Machine-learning estimates, not calculations

Compound & Space group & Case & Theory & Remark & Result \\
\hline
wurtzite GaN & P63mc & carbon on the nitrogen site paired with a fluorine atom at an interstitial site & ML-predicted HSE06 & shallow levels aren't counted & -1/-2 level, VBM-referenced 1.88 eV \\
hexagonal La2O3 & - & 1NN complex of a single O interstitial with B on the La sublattice & ML-estimated HSE06 & shallow levels aren't counted & +3/+2 level relative to the VBM 0.59 eV \\
4H-SiC & - & diffusing Mn interstitials with charge +1 & surrogate r2SCAN & - & migration barrier 3.27 eV \\
fluorite-type NiSi2 & - & K on Ni moving with a neighbouring V_Ni & estimated r2SCAN & - & migration barrier 3.5 eV \\